Surrogate-model predictions

surrogate r2SCAN+rVV10 gives bcc W (111) covered by rhombohedral Pd20Te7 (11-20) a W_sep of 3.97 J/m2.
surrogate r2SCAN+rVV10 gives cubic BaSe (100) covered by cubic Si (111) a W_sep of 0.88 J/m2.